Rough figures, taken from calculations and perturbed at random.

This section concerns a defect pair of a Be-on-B substitution and a C-on-N substitution in cubic boron nitride, whose binding energy (positive if they attract) (Be_B(-1) + C_N(-1) → Be_B–C_N(-2)) in approximate HSE is -1.5 eV.
What does approximate r2SCAN+rVV10 with HSE06 band edges give for the electron barrier from the lower sheet into the upper of the PbI₂/Sb₂Te₂Se vdW heterojunction? about 0.4 eV.
Estimated metastable transition level above valence band (-2/-3) for a defect pair of a Ba-on-Hf substitution and a Ba-on-Hf substitution in monoclinic hafnia (P2₁/c) (remark: Ba_Hf–Ba_Hf(-2) has rearranged away from the named sites) (approximate r²SCAN): 1.54 eV.
Based on approximate r2SCAN+rVV10, the work of separation for a Pm3̄m CoGa(110)/Fm3̄m PbPo(110) stack (remark: this method failed a lab check: work of separation) is estimated at 0.86 J/m².
For a defect pair of an Al-on-Ga substitution and interstitial Ga in beta-gallium(III) oxide, we find the approximate r²SCAN metastable transition level above valence band (+2/+1) to be 2.75 eV.
Evaluating the lowest energy found relative to the nearest pair (charge +2, 3.79 Å apart) for a defect pair of a F-on-O substitution and a Ga-on-Zn substitution in wurtzite zinc oxide (P6₃mc) with approximate r²SCAN gives about -0.5 eV.
Going by approximate HSE, the binding energy (positive if they attract) (Fermi level at the conduction band's bottom) for a defect pair of a Ga-on-Si substitution and a P-on-Si substitution in low quartz (silica) (remark: the host may rearrange around Ga_Si–P_Si(-2)) should be -0.07 eV.
For the hole barrier from the first layer into the second for GaAs0.875Sb0.125/Ge on GaAs(110), the approximate HSE06 with spin–orbit coupling value is -0.1 eV.
For the segregation energy (from the interior of Si) for Cl_i at the Si₀.₇₅Ge₀.₂₅/Si(001) heterointerface (1.69×10¹⁴ per cm²) (remark: the alloy is an ordered stand-in), the approximate r²SCAN value is -0.10 eV.
